Approximate values: calculated results with some random noise added.

For the binding energy (positive if bound) for Fermi energy at the valence band edge of a complex of carbon substituting for nitrogen and oxygen substituting for nitrogen in cubic BN, approximate HSE yields about -0.09 eV.
If you need the unrelaxed work of separation W_sep for monolayer antimony telluride on a Ti₃C₂Cl₂ electrode, approximate r2SCAN+rVV10 gives about 0.30 J/m².
In this work, the p-SBH for bismuth(01-15) deposited on barium hydride bromide (001) (remark: this method failed a lab check: a barrier's change between two metals on one substrate) at the approximate r2SCAN+rVV10 with HSE06 band edges level is 2.38 eV.
Approximate r²SCAN predicts the migration barrier for 3D percolation for diffusion of interstitial tantalum in bixbyite Sc₂O₃ (Ia-3, doubly positive, unpaired electrons: 3) (remark: If the spin changes on the way, to 1 unpaired electrons, the barrier in r2SCAN could be as low as 2.02 eV; If the spin changes on the way, to 1 unpaired electrons, the barrier in HSE06 could be as low as 2.12 eV) to be about 2.0 eV.
Here the binding energy (positive if bound) for Fermi energy at mid-gap for C on O's site next to a vacancy of O in alpha-quartz SiO2 (P3221) (remark: C_O–v_O(0) has rearranged away from the named sites) is given by approximate HSE as about 1.3 eV.
For Ga on Si's site next to interstitial O in 4H-SiC (P63mc), approximate HSE gives the transition level ε(-/3-) measured from the VBM as about 3.0 eV.
Q: What is the approximate r2SCAN (Ansatz, relaxing) energy of segregation per defect for a Σ3(111) grain boundary in Cu with C in hole 3 and its roomy atom taken out and its tight atom taken out, in a 3-fold cell? A: about -0.27 eV.
